Surrogate-model predictions

| Formula | Symmetry | Case | Functional | Result |
|---|---|---|---|---|
| 4H-SiC | No. 186 | titanium–zinc complex (Ti_Si–Zn_C) | surrogate DFT-HSE06 | E_bind (positive if bound) for Ti_Si^0 + Zn_C^+2 -> (Ti_Si–Zn_C)^+2 0.84 eV |
| polar orthorhombic HfO2 | No. 29 | scandium diffusing interstitially, q = +1 | surrogate DFT-r2SCAN | migration barrier 2.43 eV |